ML estimates for real and hypothetical materials

Task: estimate the ML-r²SCAN result for amorphous Si44Mo31K25 oxide (remark: a learned potential made the glass).
Answer: total dielectric constant (electronic + ionic) 6.90

Task: estimate the ML-r²SCAN result for glassy Al₀.₃₆Ba₀.₃₃B₀.₁₆Si₀.₁₅O₀.₇₉₅N₀.₄₁ (remark: a learned potential made the glass).
Answer: total dielectric constant (electronic + ionic) 10.8

Q: What does ML-r²SCAN give for amorphous Si64Ca19B11Al6 oxynitride with 46% N (remark: a learned potential made the glass)?
A: The total dielectric constant (electronic + ionic) is 8.0.

Task: estimate the ML-r²SCAN result for glassy (Al₂O₃)₀.₅₃₂(Nb₂O₅)₀.₁₈₃(Na₂O)₀.₁₁₉(TiO₂)₀.₁₆₅ (remark: a learned potential made the glass).
Answer: total dielectric constant (electronic + ionic) 12.0

Task: estimate the ML-r²SCAN result for glassy (SiO₂)₀.₅₃₆(MgO)₀.₃₇₂(Al₂O₃)₀.₀₉₃ (remark: a learned potential made the glass).
Answer: total dielectric constant (electronic + ionic) 6.55

Task: estimate the ML-r²SCAN result for glassy In₁₃Se₇₄S₁₃ (remark: a learned potential made the glass).
Answer: total dielectric constant (electronic + ionic) 11.6

Q: What does ML-r²SCAN give for glassy (SrO)₀.₇₀₄(ZnO)₀.₂₇₆(Y₂O₃)₀.₀₂ (remark: a learned potential made the glass)?
A: The total dielectric constant (electronic + ionic) is 13.6.

Q: What does ML-r²SCAN give for glassy (Nb₂O₅)₀.₅₈₇(GeO₂)₀.₂₈₆(SiO₂)₀.₁₂₇ (remark: a learned potential made the glass)?
A: The total dielectric constant (electronic + ionic) is 16.4.

Task: estimate the ML-r²SCAN result for glassy (HfO₂)₀.₆₁₁(La₂O₃)₀.₂₄₃(Al₂O₃)₀.₁₀₄(Ta₂O₅)₀.₀₄₂ (remark: a learned potential made the glass).
Answer: total dielectric constant (electronic + ionic) 20.0

Task: estimate the ML-r²SCAN result for amorphous Ge24S35Ag41 (remark: a learned potential made the glass).
Answer: total dielectric constant (electronic + ionic) 18.8

Q: What does ML-r²SCAN give for glassy Hf₃₃Ge₂₂Sb₈P₃₇ (remark: a learned potential made the glass)?
A: The total dielectric constant (electronic + ionic) is 20.0.

Q: What does ML-r²SCAN give for glassy (WO₃)₀.₅₇₆(SiO₂)₀.₂₃(HfO₂)₀.₁₄₇(Ta₂O₅)₀.₀₄₇ (remark: a learned potential made the glass)?
A: The total dielectric constant (electronic + ionic) is 8.9.